Machine-learning estimates for real and hypothetical materials

tetragonal AgAlS2 (I-42d) | ML-r2SCAN | mean linear thermal expansion at 300 K 6 ppm/K
Ni2In3(01-11) [P-3m1] on top of tantalum arsenide (001) [I4_1md] | ML-r²SCAN+rVV10 (remark: this method failed a lab check) | work of separation 3.3 J/m²
orthorhombic Cs3Sr3Li4ZnP5 (Amm2) | ML-r²SCAN+rVV10 | mean electron effective mass 0.5 electron masses
SrLa2Ga4 (Immm), (001) surface | ML-r2SCAN | surface energy 0.5 J/m²